Au5YBi (space group P4/mmm) was studied in ML-r2SCAN, where its E_f equals -0.36 eV/atom.
Within ML-r²SCAN+rVV10, CeZr6O14 (space group Pmm2) is found to have an E_f of -3.76 eV/atom.
Na2SrC3 (space group I4/mmm) was studied in ML-r2SCAN, where its E_f equals 0.08 eV/atom.
Ba6Zn9Ga4Rh9 (space group Pmm2) was studied in ML-r2SCAN, where its E_f equals -0.49 eV/atom.
Within ML-PBEsol, Ca2MgZrBe13N12 (space group C2) is found to have an E_f of -1.16 eV/atom.
Within ML-r2SCAN, La6Mg21CrPt4Rh (space group P2/m) is found to have an E_f of -0.39 eV/atom.
Na3Zn2 (space group R-3m) was studied in ML-r2SCAN, where its E_f equals 0.01 eV/atom.
Within ML-r²SCAN+rVV10, ZnGaTeSe (space group C2/c) is found to have an E_f of -0.54 eV/atom.
Sr2CoSbO6 (space group Fm-3m) was studied in ML-r²SCAN+U, where its E_f equals -2.29 eV/atom.
Within ML-r²SCAN+rVV10, Al4SiSnSe2 (space group Cmc21) is found to have an E_f of -0.35 eV/atom.
YHoBi2O6 (space group R3c) was studied in ML-HSE06, where its E_f equals -2.36 eV/atom.
Within ML-r2SCAN, Sr2Y7Ga8SnRh21 (space group R3m) is found to have an E_f of -0.79 eV/atom.